Surrogate-model predictions

- A15 W(100) on a γ-Ni(111) substrate: ML-r2SCAN+rVV10 ideal work of separation 5.05 J/m2
- Pm-3n Mo3Ga(110) on P63/mmc RhTe(10-10): ML-r2SCAN+rVV10 ideal work of separation 3.08 J/m2
- 3C-Ag(110) on an orthorhombic CaAg(001) substrate: ML-r2SCAN+rVV10 ideal work of separation 1.92 J/m2
- tetragonal Ti5Te4(100) on a cubic Sr3SnO(100) substrate: ML-r2SCAN+rVV10 ideal work of separation 0.71 J/m2
- P63/mmc MnSb(10-10) on F-43m InP(110): ML-r2SCAN+rVV10 (remark: this method failed a lab check: work of separation) ideal work of separation 1.34 J/m2
- tetragonal Hf3Ge2(100) on a cubic PbSe(110) substrate: ML-r2SCAN+rVV10 (remark: this method failed a lab check: work of separation) ideal work of separation 2.01 J/m2
- F-43m InP(110) on Pna21 ZnCl2(010): ML-r2SCAN+rVV10 ideal work of separation 0.72 J/m2
- orthorhombic AlGaN2(010) [wurtzite (10-10)] on a rhombohedral Ba3Nb2O8(0001) substrate: ML-r2SCAN+rVV10 ideal work of separation 1.38 J/m2